Provenance: each value below was estimated by a machine-learned model emulating the named method, and none was calculated or measured. Some random noise has been added.

Method: ML-estimated DFT-HSE06; property: association energy for neutral pair from neutral constituents (positive means attraction); structure: Ca on Ge's site next to Cd on Ge's site in diamond-cubic Ge (Fd-3m); value: about 1.3 eV.
For the bulk-to-interface transfer energy (dopant energy at the best interface site minus that in the semiconductor) of one carbon atom in an interstitial position at an interface site in the ZrW2 (relaxed from COD 1540828)/Si(100) stack (remark: an idealized interface), ML-estimated DFT-r2SCAN yields -2.5 eV.
Our ML-estimated r2SCAN+rVV10 estimate of the relaxed adhesion energy (work per area to split the interface, minimized over which surface keeps the impurity) for a layer of Be(0001) on a substrate of Mo-terminated rhombohedral MoB2-type MoB2(0001) with 9.6e14 hydrogen atoms per square centimetre sandwiched between them (remark: this method has passed no lab check, and failed one on pairs that react) is about 2.68 J/m2.
Next is Mo(110) deposited over 6.7e14 atoms/cm² of magnesium on antifluorite-type Na2O(111) (remark: this method failed a lab check: a work of adhesion's change between two substrates), where ML-estimated r2SCAN+rVV10 puts the relaxed adhesion energy (work per area to split the interface, minimized over which surface keeps the impurity) at 1.61 J/m2.
The short answer is that the ML-estimated DFT-HSE06 interstitial binding energy (relative to the existing neutral cluster and a distant neutral interstitial, positive if bound) for one sodium atom in an interstitial position held at a vacancy decorated with three Al on adjacent substitutional sites in diamond-cubic Ge (Fd-3m) is 0.90 eV.
The ML-estimated DFT-HSE06 result for the binding energy E$_{b}$ for neutral pair from neutral constituents (isolated defects minus complex) of a substitutional aluminum impurity at the silicon site neighboring a substitutional niobium impurity at the silicon site in zinc-blende SiGe (atomically ordered alloy) is 1.2 eV.
Estimated relaxed separation energy per unit area for Sb(0001) on CuAl2-type W2B(101) with magnesium at 12.8 atoms per nm² between them (remark: this method has passed no lab check, and failed one on pairs that react) (ML-estimated r2SCAN+rVV10): 1.6 J/m2.
The short answer is that the ML-estimated DFT-r2SCAN interface segregation energy (referenced to the dopant inside the semiconductor, negative if the best interface site attracts it) for magnesium substituting for Si at the junction of a-SiO1.22N0.52 and Si(100) (remark: an idealized interface; a learned potential made the glass) is -1.13 eV.
The Eb (isolated defects minus complex) for neutral defects that ML-estimated DFT-HSE06 assigns to the Y-Sc pair (Y_Si–Scᵢ) in Si-I is about 2.5 eV.
For the binding energy for neutral defects (isolated defects minus complex) of the lithium-lanthanum pair (Liᵢ–La_Cd) in zinc-blende CdTe (#216), ML-estimated DFT-HSE06 yields 0.3 eV.
We report the ML-estimated DFT-r2SCAN segregation energy (minimum dopant energy over interface sites minus its energy within the semiconductor) for nitrogen on a host lattice site at the plane of contact between V (bcc) and SiGe(100) (remark: an idealized interface) as -3.6 eV.
The short answer is that the ML-estimated DFT-HSE06 sequential binding energy (energy with which the preformed neutral cluster holds one further neutral interstitial) for the complex formed when an interstitial vanadium atom joins a vacancy decorated with two Be on adjacent substitutional sites in diamond cubic Si (Fd-3m) is 2.17 eV.
For the E_bind for neutral pair from neutral constituents (> 0 is attractive) for interstitial Hf next to interstitial Zn in Si2N2O (Cmc21), the ML-estimated DFT-HSE06 value is about 1.5 eV.
